Machine-learning estimates, not calculations

surrogate HSE06 run on diamond, one Ge atom in place of a host C atom paired with the F interstitial at nearest-neighbour distance finished: binding energy in the neutral charge state = 0.41 eV
surrogate HSE06 run on monoclinic ZrO2, F occupying one O site as a nearest neighbour of one S atom in place of a host O atom finished: stabilization energy of the pair in F_O(+1) + S_O(+6) → F_O–S_O(+7) = -0.7 eV
ML-HSE06 run on cubic ZnTe, Ge on Zn's site next to interstitial H finished: neutral binding energy = 1.48 eV
surrogate HSE06 run on MgO (Fm-3m), C in place of one O atom paired with a vacancy on the O site finished: energy lowering upon pairing, C_O(0) + v_O(+2) → C_O–v_O(+2) = 0.64 eV
surrogate HSE06 run on α-Al2O3, interstitial Cr beside Ti on the Al site finished: binding energy associated with Ti_Al(-1) + Cr_i(-1) → Ti_Al–Cr_i(-2) = 0.65 eV
surrogate HSE06 run on 4H-SiC, Mg at a site normally held by Si as a nearest neighbour of S substituting for C finished: E_B (neutral) = 6.18 eV
ML-predicted HSE06 run on m-HfO2, Lu in place of one Hf atom beside Li substituting for Hf finished: energy lowering upon pairing, Li_Hf(+1) + Lu_Hf(+1) → Li_Hf–Lu_Hf(+2) = 0.83 eV
ML-HSE06 run on wurtzite AlN, Ga-on-Al substitution in the first coordination shell of the Sr-on-Al substitution finished: pair binding energy (Ga_Al(0) + Sr_Al(+2) → Ga_Al–Sr_Al(+2)) = 0.05 eV